Machine-learning estimates, not calculations

[surrogate HSE06] polar orthorhombic HfO2, substitutional Se on the O site and a single As atom replacing Hf on neighbouring sites: energy released by the reaction As_Hf(+1) + Se_O(0) → As_Hf–Se_O(+1) = 1.42 eV
[ML-estimated HSE06] 4H-SiC, N on C's site next to Sn on Si's site: binding energy of the -1 complex = 0.52 eV